Surrogate-model predictions

Fm-3m Cs2SnCl6(111) on Fm-3m SrO(100)
functional: ML-predicted r²SCAN+rVV10
work of separation: 0.36 J/m²